Approximate values: calculated results with some random noise added.

The VBM of BiITe relative to TeO2 for monolayer TeO2 stacked on monolayer BiITe (remark: this method failed a lab check: barrier for holes), according to approximate r²SCAN+rVV10 with HSE06 band edges, is about 0.73 eV.
This section concerns monolayer SbI3 stacked on monolayer Bi2Te2S (remark: this method failed a lab check: barrier for holes), whose VBM of Bi2Te2S relative to SbI3 in approximate r²SCAN+rVV10 with HSE06 band edges is about 0.9 eV.
Q: What is the approximate r²SCAN+rVV10 with HSE06 band edges VBM of MoS2 relative to MoTeS for monolayer MoTeS stacked on monolayer MoS2 (remark: this method failed a lab check: barrier for holes)? A: about 0.33 eV.
The approximate r²SCAN+rVV10 with HSE06 band edges result for the VBM of MoTeSe relative to PtS2 of monolayer PtS2 stacked on monolayer MoTeSe (remark: this method failed a lab check: barrier for holes) is about 1.5 eV.
The entry for SnS on HfS2 (remark: this method failed a lab check: barrier for holes) records the approximate r²SCAN+rVV10 with HSE06 band edges VBM of HfS2 relative to SnS as -1.07 eV.
The approximate r²SCAN+rVV10 with HSE06 band edges result for the VBM of In2Se3-tet relative to ZrSe2 of monolayer ZrSe2 stacked on monolayer In2Se3-tet (remark: this method failed a lab check: barrier for holes) is 0.7 eV.
The approximate r²SCAN+rVV10 with HSE06 band edges value of the VBM of YOBr relative to LaOBr for monolayer LaOBr stacked on monolayer YOBr (remark: this method failed a lab check: barrier for holes) is about -0.23 eV.
In the approximate r²SCAN+rVV10 with HSE06 band edges description of monolayer ZnPS3 stacked on monolayer PtSSe (remark: this method failed a lab check: barrier for holes), the VBM of PtSSe relative to ZnPS3 is 0.87 eV.
